Within ML-DFT-r2SCAN, amorphous B57Si35Co8 oxide (remark: a learned potential made the glass) is found to have a low-frequency dielectric constant of 3.83.

Within ML-DFT-r2SCAN, amorphous Sn62Ge26In12 oxide (remark: a learned potential made the glass) is found to have a low-frequency dielectric constant of 13.4.

amorphous Lu68Ta32 oxide was studied in ML-DFT-r2SCAN (remark: a learned potential made the glass), where its low-frequency dielectric constant equals 16.6.

amorphous Al63Ni21Ge16 oxide was studied in ML-DFT-r2SCAN (remark: a learned potential made the glass), where its low-frequency dielectric constant equals 9.3.

Within ML-DFT-r2SCAN, amorphous Ag0.58Te0.29Ge0.13 (remark: a learned potential made the glass) is found to have a low-frequency dielectric constant of 24.1.

Within ML-DFT-r2SCAN, amorphous Hf44Y36La15Al5 oxide (remark: a learned potential made the glass) is found to have a low-frequency dielectric constant of 19.7.

amorphous In82W12Sn6 oxide was studied in ML-DFT-r2SCAN (remark: a learned potential made the glass), where its low-frequency dielectric constant equals 17.2.

Within ML-DFT-r2SCAN, amorphous Si54La33Zn13 oxide (remark: a learned potential made the glass) is found to have a low-frequency dielectric constant of 11.5.

Within ML-DFT-r2SCAN, amorphous Te0.79La0.11Ge0.1Ox (remark: a learned potential made the glass) is found to have a low-frequency dielectric constant of 20.0.

Within ML-DFT-r2SCAN, amorphous Al0.45Hf0.35W0.2O1.98 (remark: a learned potential made the glass) is found to have a low-frequency dielectric constant of 12.2.

Within ML-DFT-r2SCAN, amorphous S56La44 oxide (remark: a learned potential made the glass) is found to have a low-frequency dielectric constant of 11.6.

Within ML-DFT-r2SCAN, amorphous H40Al29Co19Zr12 oxide (remark: a learned potential made the glass) is found to have a low-frequency dielectric constant of 10.1.